Machine-learning estimates, not calculations

Compound  Space group  Case  Functional  Pairing energy (positive if bound) for neutral pair from neutral constituents [eV]
monoclinic HfO2  P21/c  Ca on Hf's site next to Li on Hf's site  ML-predicted HSE  1.25